Predictions of a model fitted to DFT for known or invented materials (not first-principles results):

ML-r2SCAN with hybrid band edges run on film of Nb0.7Ba0.3O2.05 on SiGe (remark: a learned potential made the glass; this method failed a lab check) finished: conduction band offset (Nb0.7Ba0.3O2.05 relative to SiGe) = 1.01 eV
ML-r2SCAN run on amorphous Ta21.5Al5.7W2.7O70.2 (remark: a learned potential made the glass) finished: total dielectric constant (electronic + ionic) = 14.6
an ML model of a dielectric-dependent hybrid+SOC run on interface of SrTi0.5Zr0.5O3 with PbSnO3 on BiLuO3(001) (remark: this method failed a lab check) finished: conduction band step from SrZr0.5Ti0.5O3 to PbSnO3 = -0.83 eV
ML-r2SCAN run on In2PtZn3 [No. 166], (11-20) slab finished: E_vac − EF = 4.25 eV
ML-HSE06 run on Be5Sb2Se4 [I-4m2] finished: predicted VBM–CBM gap = 1.23 eV
ML-DD-RSH-CAM run on Cu3P4S3Br3 [No. 62], point defect Se(Br) (remark: further charges may be stable) finished: (1+/0) charge transition level above the VBM = 0.51 eV
ML-r2SCAN+rVV10 run on Pt(100)/ML MoSi2N4 finished: unrelaxed separation energy per unit area = 0.58 J/m2
ML-r2SCAN+rVV10 run on Ta2FeRuAs2 [No. 6], (010) slab finished: surface energy σ = 2.49 J/m2
ML-r2SCAN run on Sc9MgIn2 [No. 123], (112) slab finished: Ead of O using r²SCAN = -3.88 eV
ML-HSE06+SOC run on interface of GaSb0.6875As0.3125 with InP on Si(110) (remark: this method failed a lab check) finished: valence band step from InP to GaAs0.3125Sb0.6875 = 1.11 eV
ML-r2SCAN run on Cs8Ge3Sb4As9P12 [No. 119] finished: heat of formation = -0.36 eV per atom
ML-r2SCAN+rVV10 run on Ca2ScInSe5 [No. 36] finished: conduction-band effective mass = 0.58 m_e
ML-r2SCAN+rVV10 run on Mg2Si(111) on Pb2ZrTiO6(110) [perovskite (100)] (remark: this method failed a lab check) finished: ideal work of separation (W_sep) = 1.48 J/m2
ML-r2SCAN run on AcV3O9 [P21/m], (10-1) surface finished: ionisation energy = 7.64 eV
ML-r2SCAN run on BaSrTe2Pd2O12 [No. 1], T = 300 K finished: monoisotopic lattice thermal conductivity = 5.6 W/(m K)
ML-r2SCAN run on β-calcium metal, single silicon impurity atom finished: impurity solution energy relative to its pure element = -0.38 eV